Machine-learning estimates for materials that may not exist (not simulated directly)

ML-r2SCAN with HSE06 band edges run on GeSe2 (germanium diselenide) (I-42d, tetragonal), Ga_Ge defect, optimal growth conditions for forming the defect (remark: further charges may be stable) finished: formation energy ΔEf with the Fermi level at the center of the bandgap = 0.01 eV
ML-r2SCAN with HSE06 band edges run on Zn2Ta2O7 (C2/m), O vacancy, in the growth that favours it most (remark: further charges may be stable) finished: formation energy ΔEf with the Fermi level at the center of the bandgap = 0.32 eV
ML-r2SCAN with HSE06 band edges run on CdSiAsP (Cc), interstitial H, in the growth that favours it most (remark: further charges may be stable) finished: formation energy ΔEf with the Fermi level at the center of the bandgap = 1.62 eV
ML-r2SCAN+rVV10 with HSE06 band edges run on In8As7P (F-43m, cubic), Co_In defect, optimal growth conditions for forming the defect (remark: further charges may be stable) finished: formation energy ΔEf with the Fermi level at the center of the bandgap = 1.65 eV
ML-r2SCAN+rVV10 with HSE06 band edges run on CsSb2 (C2/m, monoclinic), Ge_Sb defect, optimal growth conditions for forming the defect (remark: further charges may be stable) finished: formation energy ΔEf with the Fermi level at the center of the bandgap = 0.28 eV
ML-r2SCAN with HSE06 band edges run on HfO2 (hafnium dioxide) (P21/c, monoclinic), Hf-site vanadium, optimal growth conditions for forming the defect (remark: further charges may be stable) finished: formation energy ΔEf with the Fermi level at the center of the bandgap = 1.09 eV
ML-r2SCAN with HSE06 band edges run on MgSnO3 (magnesium metastannate) (P-1, triclinic), V_Sn defect, optimal growth conditions for forming the defect (remark: further charges may be stable) finished: formation energy ΔEf with the Fermi level at the center of the bandgap = 6.66 eV
ML-r2SCAN with HSE06 band edges run on SrAl4O7 (strontium dialuminate) (C2/c, monoclinic), Al_Sr defect, optimal growth conditions for forming the defect (remark: further charges may be stable) finished: formation energy ΔEf with the Fermi level at the center of the bandgap = 2.05 eV
an ML model of the study of a defect (r2SCAN+rVV10, against HSE06's band edges) run on Sn3O4 (tritin tetroxide) (P21/c, monoclinic), Al_Sn defect (remark: further charges may be stable) finished: E_form (mid-gap Fermi level, growth conditions favoring the defect) = 1.45 eV
ML-r2SCAN+rVV10 with HSE06 band edges run on BiSb3Te6 (R-3m, rhombohedral), Tb_Bi defect, optimal growth conditions for forming the defect (remark: further charges may be stable) finished: formation energy ΔEf with the Fermi level at the center of the bandgap = 0.31 eV
an ML model of the study of a defect (r2SCAN+rVV10, against HSE06's band edges) run on CdBe4Te5 (I-4m2, tetragonal), Y_Cd defect (remark: further charges may be stable) finished: E_form (mid-gap Fermi level, growth conditions favoring the defect) = 2.18 eV
ML-r2SCAN with HSE06 band edges run on Mg3HgTe4 (I-42m, tetragonal), Te_Hg defect, optimal growth conditions for forming the defect (remark: further charges may be stable) finished: formation energy ΔEf with the Fermi level at the center of the bandgap = 1.60 eV